Values estimated by a neural network for real and hypothetical materials (not calculations)

ML-r²SCAN+U run on Ag3In2O4 in R-3m, No. 166, Va_In^{0} defect, In-rich finished: formation energy = 4.91 eV
ML-r²SCAN run on glassy Y2O3-doped SiO2 (2.6 mol% Y2O3) (remark: a learned potential made the glass) finished: formation energy = -2.95 eV/atom
ML-r²SCAN run on Ti4Mn3Ag2Mo3C5 in C2/m, No. 12, (001) surface finished: work function = 4.01 eV
ML-r²SCAN with HSE06 band edges run on TiIr on Si(110), with segregated Be (remark: this method failed a lab check) finished: electron barrier = 0.49 eV
ML-r²SCAN run on Ca16Ti7SnO32 in P-1, No. 2, (010) surface finished: ionization potential = 5.07 eV
ML-r²SCAN+rVV10 with HSE06 band edges run on ZrB12(100) [Fm-3m] on top of GaAs(100) [F-43m], lattice match 4 (remark: this method failed a lab check) finished: electron barrier = 0.86 eV
ML-r²SCAN+rVV10 with HSE06 band edges run on Rh(100) [Fm-3m] on top of BaHfN2(001) [P4/nmm] (remark: this method failed a lab check) finished: electron barrier = 0.98 eV
ML-r²SCAN+rVV10 with HSE06 band edges run on GeO2(100) [P42/mnm]/Al2O3(01-12) [R-3c] heterojunction finished: valence offset (film less substrate) = 0.44 eV
ML-r²SCAN run on Nb2PdSi2 in C2/m, No. 12 finished: formation energy = -0.68 eV/atom
ML-r²SCAN run on Ca9In4 in I4/m, No. 87, (001) surface finished: work function = 3.07 eV
ML-r²SCAN run on YAl4Zn5 in P4/mmm, No. 123 finished: formation energy = -0.18 eV/atom
ML-r²SCAN+rVV10 run on C14H12Cl4Sn in C2/c, No. 15 finished: hole mass = 5.4 m_e
ML-r²SCAN+rVV10 run on ScO2 in P21/c, (001) surface finished: ionization potential = 6.23 eV
ML-HSE06 run on Cs2Y3H3Se4 in P-421m, No. 113, Y_Se defect (remark: further charges may be stable) finished: transition level above valence band (+1/0) = 2.27 eV
ML-r²SCAN with HSE06's shift run on glassy Y2O3-SiO2-La2O3-Al2O3 (26.6 mol% Y2O3, 15.6 mol% La2O3 and 14.1 mol% Al2O3, balance SiO2) (remark: a learned potential made the glass; this method failed a lab check) finished: predicted Tauc gap = 6.06 eV
ML-r²SCAN run on glassy Al0.56Ge0.44OxNy (N/(N+O) = 0.11) (remark: a learned potential made the glass) finished: formation energy = -2.45 eV/atom
ML-HSE06 run on W8Sb16O47S in P1, No. 1 finished: predicted band gap = 2.36 eV
ML-r²SCAN run on Rh2PdPt9 in P4/mmm, No. 123, (100) surface finished: work function = 5.25 eV
ML-r²SCAN+rVV10 run on monolayer MoSSe (S side down)/Ru(10-11) finished: unrelaxed work of separation = 1.85 J/m²
ML-r²SCAN+rVV10 run on AgAuZnHfTe4 in I-4, neutral Au vacancy, Au-rich finished: formation energy = 0.36 eV
an ML model of a dielectric-dependent hybrid with spin–orbit coupling run on PbTi0.75Hf0.25O3/Pb0.5Ba0.5SnO3 heterostructure on LaAl0.25Sc0.75O3(001) (remark: this method failed a lab check) finished: electron barrier from the first layer into the second = -0.16 eV
ML-r²SCAN with HSE06's shift run on amorphous Sb28Ge14Se58 (remark: a learned potential made the glass; this method failed a lab check) finished: predicted Tauc gap = 1.31 eV
an ML model of a learned potential run on glassy Se55Ge24As21 finished: density = 4.21 g/cm³
ML-r²SCAN with HSE06's shift run on glassy In2O3-BaO-SiO2 (35 mol% BaO and 19 mol% SiO2, balance In2O3) (remark: a learned potential made the glass; this method failed a lab check) finished: predicted Tauc gap = 2.82 eV